| crystal | method | interfacial energy [J/m^2] |
|---|---|---|
| NbIr/AlGaSb₂ (001) | ML-r2SCAN | 0.78 |
| Ca₃Au/Si (110), with interfacial O | ML-r2SCAN | -1.45 |
| TiRe/AlN (0001) | ML-r2SCAN | 2.54 |
| LaSi/β-Ga₂O₃ (2̄01) | ML-r2SCAN | -4.31 |
| WC/InGaAs₂ (001) | ML-r2SCAN | 2.50 |
| Mg3La on SiGe(110) | ML-r2SCAN | -0.43 |
| NbCo₂Ga/6H-SiC (0001) | ML-r2SCAN | 2.52 |
| Ta₂AlC/BP (110) | ML-r2SCAN | 1.00 |
| YRh/3C-SiC (001) | ML-r2SCAN | 1.12 |
| Ti3Au on GaP(001) | ML-r2SCAN | -0.29 |
| TiRu/InGaP₂ (001) | ML-r2SCAN | 0.63 |
| PdTe/3C-SiC (001) | ML-r2SCAN | 1.16 |
| LaZn/GaP (001) | ML-r2SCAN | -1.64 |
| InBi/GaP (001) | ML-r2SCAN | 0.68 |
| TiRh₃/Ge (001) | ML-r2SCAN | 0.19 |
| LaZn₄/AlGaAs₂ (110) | ML-r2SCAN | 0.02 |